Output of a DFT surrogate (not simulated directly):

crystal; method; remark; result
junction between Al0.1875In0.8125As and Al0.3125Ga0.6875As0.75Sb0.25, strained to Cd0.4375Mg0.5625S (001); ML-HSE06 with spin–orbit coupling; this method failed a lab check; conduction-band edge of Al0.3125Ga0.6875As0.75Sb0.25 above that of In0.8125Al0.1875As 0.62 eV
junction between Al0.4375In0.5625As and In0.375Al0.25Ga0.375P0.75Sb0.25, strained to InP (001); ML-HSE06 with spin–orbit coupling; this method failed a lab check; conduction-band edge of In0.375Al0.25Ga0.375P0.75Sb0.25 above that of In0.5625Al0.4375As 0.29 eV
junction between InP and ZnTe0.3125S0.6875, strained to GaAs (001); ML-HSE06 with spin–orbit coupling; this method failed a lab check; conduction-band edge of ZnS0.6875Te0.3125 above that of InP 0.45 eV
junction between In0.125Ga0.875As0.125Sb0.875 and In0.375Al0.625As0.25Sb0.75, strained to GaSb (110); ML-HSE06 with spin–orbit coupling; this method failed a lab check; conduction-band edge of In0.375Al0.625As0.25Sb0.75 above that of In0.125Ga0.875As0.125Sb0.875 0.52 eV
Al0.5Ga0.5Sb/In0.6875Al0.3125As on GaSb(001); ML-HSE06 with spin–orbit coupling; this method failed a lab check; conduction-band edge of In0.6875Al0.3125As above that of Al0.5Ga0.5Sb -0.93 eV
junction between Hg0.375Zn0.625S0.3125Se0.6875 and Al0.625Ga0.375As0.375Sb0.625, strained to InP (001); ML-HSE06 with spin–orbit coupling; this method failed a lab check; conduction-band edge of Al0.625Ga0.375As0.375Sb0.625 above that of Hg0.375Zn0.625S0.3125Se0.6875 1.12 eV
junction between Ga0.4375Al0.5625P and MgS0.3125Se0.5625Te0.125, strained to In0.019Ga0.981As (110); ML-HSE06 with spin–orbit coupling; this method failed a lab check; conduction-band edge of MgS0.3125Se0.5625Te0.125 above that of Al0.5625Ga0.4375P 0.24 eV
Hg0.25Cd0.6875Mg0.0625Se0.4375Te0.5625/Cd0.375Mg0.625S0.1875Se0.8125 on GaSb(110); ML-HSE06 with spin–orbit coupling; this method failed a lab check; conduction-band edge of Cd0.375Mg0.625S0.1875Se0.8125 above that of Hg0.25Cd0.6875Mg0.0625Se0.4375Te0.5625 0.45 eV
junction between Cd0.375Hg0.625Te and Cd0.25Mg0.75Se0.625Te0.375, strained to CdTe (110); ML-HSE06 with spin–orbit coupling; this method failed a lab check; conduction-band edge of Cd0.25Mg0.75Se0.625Te0.375 above that of Hg0.625Cd0.375Te 0.82 eV
In0.25Ga0.75As0.1875Sb0.8125/Al0.75Ga0.25Sb on AlSb(110); ML-HSE06 with spin–orbit coupling; this method failed a lab check; conduction-band edge of Al0.75Ga0.25Sb above that of In0.25Ga0.75As0.1875Sb0.8125 0.89 eV
junction between MgSe0.8125S0.1875 and Sn0.125Si0.875, strained to GaSb (001); ML-HSE06 with spin–orbit coupling; this method failed a lab check; conduction-band edge of Si0.875Sn0.125 above that of MgS0.1875Se0.8125 -0.95 eV
junction between Ga0.5In0.5As and GaP0.1875As0.8125, strained to GaAs (110); ML-HSE06 with spin–orbit coupling; this method failed a lab check; conduction-band edge of GaAs0.8125P0.1875 above that of In0.5Ga0.5As 0.34 eV